{"compound": "Ni2SbTe3", "space_group": "C2/m", "method": "ML-r2SCAN+rVV10", "bulk modulus K [GPa]": 51}
{"compound": "Au3SiSe4", "space_group": "Pmn21, #31", "method": "ML-r²SCAN", "bulk modulus K [GPa]": 51}
{"compound": "YGa2H2", "space_group": "P-3m1, #164", "method": "ML-r²SCAN", "bulk modulus K [GPa]": 74}
{"compound": "Mg4Al3CuNi8", "space_group": "P21, #4", "method": "ML-r²SCAN", "bulk modulus K [GPa]": 129}
{"compound": "Sc3Ni2", "space_group": "P-1, #2", "method": "ML-r²SCAN", "bulk modulus K [GPa]": 85}
{"compound": "LuMn4Ag8", "space_group": "P2/m, #10", "method": "ML-r²SCAN", "bulk modulus K [GPa]": 91}
{"compound": "Lu2CSe", "space_group": "P63/mmc", "method": "ML-r²SCAN", "bulk modulus K [GPa]": 114}
{"compound": "PbHg6In8Te20", "space_group": "I-4", "method": "ML-r2SCAN+rVV10", "bulk modulus K [GPa]": 29}
{"compound": "Na3WO5", "space_group": "P3m1", "method": "ML-r2SCAN+U", "bulk modulus K [GPa]": 42}
{"compound": "GeP2Se4", "space_group": "R3m, #160", "method": "ML-r2SCAN+rVV10", "bulk modulus K [GPa]": 32}
{"compound": "Cu4Si2SeO5", "space_group": "Cc, #9", "method": "ML-r²SCAN", "bulk modulus K [GPa]": 58}
{"compound": "Ni7SnO16", "space_group": "P-3m1, #164", "method": "ML-r2SCAN+U", "bulk modulus K [GPa]": 72}